Calculated results with some random noise added

{"compound": "monoclinic HfO2", "system": "(N_O + N_O) complex", "method": "approximate HSE06", "pair binding energy (positive means attraction) for Fermi level in the middle of the gap [eV]": -0.19}